Surrogate-model predictions

- orthorhombic CuSe2(101) on cubic RuAl(100): ML-estimated r2SCAN+rVV10 work of separation W_sep 4.05 J m-2
- P6/mmm YSi2(10-10) on R-3m RbPrSe2(10-14): ML-estimated r2SCAN+rVV10 (remark: this method failed a lab check: work of separation) work of separation W_sep 0.59 J m-2